Crystal; Symmetry; System; Method; Remark; Result
PtS bilayer; -; -; ML-r²SCAN+rVV10; this method failed a lab check; work of separation 0.544 J/m²
Nb12GaGe3; Fm-3; -; ML-r²SCAN, quasi-harmonic to first order; -; mean linear thermal expansion at 300 K by r2SCAN 8.1 10⁻⁶/K
ZnBAl2; Imm2; -; ML-r²SCAN+rVV10; -; formation energy 0.01 eV/atom
MnRu6Si5; Cmmm, #65; (001) surface plane; ML-r2SCAN; -; work function 4.73 eV
HfSiO4/Fe3Os interface, with 2 O/nm² at the interface; -; -; ML-r2SCAN; a learned potential made the glass; unrelaxed work of separation 1.41 J/m²
KYbW2O8; P2/c, #13; -; ML-r2SCAN; -; hole mass 10.3 m_e
In; Fm-3m, #225; dilute-limit Au incorporation; ML-r2SCAN; -; heat of solution from its element 0.00 eV
CuSn2V3(PO4)6; P1; -; ML-r²SCAN+U; -; shear modulus 37.5 GPa
BaRe3P4N; P-3m1, #164; -; ML-r2SCAN; -; bulk modulus 121 GPa
Hf2WGa2; P4/mbm; (201) surface; ML-r2SCAN; -; work function 4.43 eV
Pd(111)/VSi2(11−21); -; -; ML-r²SCAN+rVV10; this method failed a lab check; work of separation 4.31 J/m²
Sr2SiO4; Cmc21, #36; -; ML-r2SCAN; -; electron effective mass 0.49 m_e
tetragonal Ba2HfS4(001)/cubic CsHgF3(100) interface; -; -; ML-r²SCAN+rVV10 with HSE06 band edges; -; valence offset (film less substrate) 1.22 eV
Mg4OSe3; P-43m, #215; -; ML-r2SCAN; -; shear modulus 21.2 GPa
Cu3OCd2; C2/c, #15; -; ML-r²SCAN+U; -; predicted band gap 0.00 eV
Ca6Y18CoNi3Ir4; Pmc21, #26; (010) surface plane; ML-r2SCAN; -; work function 2.76 eV
InP(100) contacted by Ta2Co; -; -; ML-r²SCAN with HSE06 band edges; this method failed a lab check; electron barrier 0.41 eV
monolayer phosphorene on Zr(0001); -; -; ML-r²SCAN+rVV10 with HSE06 band edges; this method failed a lab check; electron barrier 0.80 eV
K(110)/NbN(110); -; -; ML-r²SCAN+rVV10; this method failed a lab check; work of separation 1.14 J/m²
AlGaSb2(110) contacted by ScPd; -; -; ML-r²SCAN with HSE06 band edges; this method failed a lab check; electron barrier 0.30 eV
LaYNi10; Pmmm, #47; neutral Y vacancy, Y-rich; ML-r2SCAN; -; formation energy 4.72 eV
K3Ba8NdAs2Se2S14; P1, #1; -; ML-DD-r²SCANH with spin-orbit coupling; 4f levels left out; predicted band gap 2.84 eV
ordered In0.5Al0.5P; I-42d, #122; Mg substitutional on In; ML-DD-RSH-CAM; further charges may be stable; transition level above valence band (0/-1) 0.06 eV
HfSiO4/crystalline NbAlC2 interface, with 4.5 O/nm² at the interface; -; -; ML-r2SCAN; "a learned potential made the glass; this method failed a lab check"; effective work function 4.05 eV
orthorhombic SrHfO3(001)/orthorhombic GdScO3(100) interface; -; -; ML-r²SCAN+rVV10 with HSE06 band edges; 4f levels left out; valence offset (film less substrate) -0.18 eV
Ra3Tc2O7; I4/mmm; neutral Tc vacancy, Tc-rich; ML-r2SCAN; -; formation energy 4.26 eV
cubic NbRh3(100)/monoclinic SrBiO3(10-1); -; -; ML-r²SCAN+rVV10 with HSE06 band edges; this method failed a lab check; electron barrier -0.07 eV
LaTa7Fe2O23; P321, #150; -; ML-HSE06; -; electronic permittivity 5.77
hexagonal SrAl2O4; P63, #173; Cr substitutional on Al; ML-r²SCAN with HSE06 band edges; further charges may be stable; transition level above valence band (+1/0) 3.56 eV
Ti2SiSn3O12; P4/n; -; ML-r²SCAN+U; -; hole mass 2.65 m_e
ZnPTeO5F; P21, #4; -; ML-r2SCAN; -; static dielectric constant 10.6
Ta5Co6AsP5; Imm2, #44; -; ML-r2SCAN; -; formation energy -0.70 eV/atom